Estimates, from a fitted model

# ML-estimated band-gap energy [electron-volts]; ML-estimated Vickers hardness H_V [GPa]; ML-estimated mean atomic volume [Å^3]; ML-estimated static dielectric constant; ML-estimated compression modulus [GPa]
Cs$_{3}$Bi$_{0.5}$Sb$_{1.5}$Br$_{9}$, 2.42 0.57 38.2 13.3 13
CeK$_{2}$O$_{8}$V$_{2}$, 2.16 3.91 16.27 10.8 47
C$_{4}$CoCuN$_{4}$, 3.08 2.80 16.53 4.16 43
CuK$_{2}$O$_{6}$Se$_{2}$, 2.77 2.29 16.18 7.0 30
CCsFO$_{3}$Pt, 2.82 2.92 17.16 6.1 30
RbSe₃SmSn, 1.61 1.52 31.3 17.8 27
AsPbS$_{4}$Tl, 1.77 0.70 25.8 28.2 22
Ba$_{2}$As$_{0.7}$Sb$_{1.3}$S$_{5}$, 1.82 1.26 27.8 18.6 31
GeIn$_{5}$Te$_{8}$, 0.97 1.58 34.0 18.4 26
SrHfP$_{0.05}$V$_{1.95}$O$_{8}$, 2.97 5.6 14.72 12.4 70
K$_{2}$In$_{3}$AgS$_{0.01}$Se$_{5.99}$, 1.73 1.13 29.8 10.6 24
La$_{2}$Se$_{2.92}$O$_{0.08}$, 1.96 2.80 27.1 20.1 68
Nd3ClO4, 4.40 4.53 17.43 16.0 90
SrMg$_{1.18}$Zn$_{0.82}$N$_{2}$, 2.20 7.3 14.31 16.8 100
Be$_{1.6}$CCd$_{0.4}$, 1.73 14.8 8.61 13.8 160
B$_{3}$KS$_{7}$Si, 3.50 4.42 20.6 7.9 25
samarium palladium nickel oxide Sm₂PdNiO₆, 1.50 10.0 11.71 16.5 180
CuAl3As2Se2 [P-4m2], 2.13 4.09 22.0 9.2 73
Cs$_{2}$Hg$_{3}$S$_{8}$Sn$_{2}$, 2.60 1.15 29.4 11.8 20
Ca4Sb3, 0.88 1.98 30.3 20.1 43
Sr3Zr2Se7 [P42/mnm], 1.07 2.20 27.5 43.1 57
ZrS$_{1.92}$O$_{0.08}$, 1.84 2.98 22.2 27.3 37
GaAsSe, 1.54 2.32 23.5 11.9 37
CdO$_{11}$S$_{2}$W$_{2}$, 3.89 3.96 13.87 11.0 38